Estimates for ideal, clean interfaces

When a tetragonal V$_5$Si$_3$(100)/bcc V(100) junction is calculated with ML-estimated r2SCAN+rVV10, the W$_{sep}$ is 4.8 J m⁻². We ran ML-estimated r2SCAN+rVV10 on an orthorhombic Cr$_3$C$_2$(001)/orthorhombic NiSi(001) junction and found that its W$_{sep}$ is 3.9 J m⁻².